Output of a DFT surrogate:

ML-DFT-r2SCAN run on Cs₃F₆Gd (I4/m) finished: electronic permittivity by r2SCAN = 2.20
ML-DFT-r2SCAN run on Cl₃K₃O₃TlV (Aem2) finished: electronic permittivity by r2SCAN = 2.92
ML-DFT-HSE06 run on Ga₇Mg₂P₆Se₂₆U₃ (P3m1) finished: electronic permittivity = 6.74
ML-r²SCAN and r²SCAN+rVV10 run on AgAlS₄Sn (I4̄) finished: electronic permittivity = 5.50
ML-DFT-r2SCAN run on GeO₃Se₁₁Si₃Ti₃ (Amm2) finished: electronic permittivity by r2SCAN = 6.31
ML-r²SCAN and r²SCAN+rVV10 run on Al₂P₄SnZn (P4̄m2) finished: electronic permittivity = 8.7
ML-r²SCAN and r²SCAN+rVV10 run on Al₂Ga₄N₁₅P₃Zn₆ (P1̄) finished: electronic permittivity = 5.01
ML-DFT-r2SCAN run on BaFe₂O₆Sn (Cmcm) finished: electronic permittivity = 4.23
ML-DFT-HSE06 run on LuOI (P4/nmm) finished: electronic permittivity = 4.42
ML-DFT-HSE06 run on Ba2YAlS5 (Cmc21) finished: electronic permittivity = 4.71
ML-DFT-r2SCAN run on Al₂Hg₅In₃S₂₀Y₅ (C2) finished: electronic permittivity by r2SCAN = 6.48
ML-r²SCAN0 run on Ac₂O₄Pd (P6₃/mmc) finished: electronic permittivity = 4.30
ML-r²SCAN0 run on Cr₂O₉Te₃ (P6₃/m) finished: electronic permittivity = 3.64
ML-HSE06, on the structure from r²SCAN+rVV10 run on Pr12Si5Se28 (P1) finished: electronic permittivity in HSE06 = 7.55
ML-DFT-r2SCAN run on Na2Mg3(P2O7)2 (P-1) finished: electronic permittivity = 2.49
ML-DFT-HSE06 run on AlFeRhZr (F4̄3m) finished: electronic permittivity = 27.3